Estimates, from a fitted model

# ML-estimated coefficient of thermal expansion [10⁻⁶ K⁻¹]; ML-estimated Debye temperature Θ_D [kelvins]; ML-estimated highest phonon frequency [cm⁻¹]; ML-estimated hardness H [GPa]; ML-estimated total thermal conductivity [W/(cm K)]
Sr12CuH2Ru3O20, 12.1 373 1070 7.5 0.0202
B7Sn4, 8.0 482 885 12 0.363
Ce3GeO8 [Pbcn], 9.1 438 694 10 0.053
Cd0.95Hg0.05Se, 3.5 180 194 0.8 0.0332
Ce0.7Zr0.3O2, 10.5 468 572 9 0.072
Cu3La, 15.3 224 198 3.0 0.193
AuHg3Li, 28.9 130 226 1.1 0.305
ClHO3SmTl, 13.0 246 1640 2.5 0.0179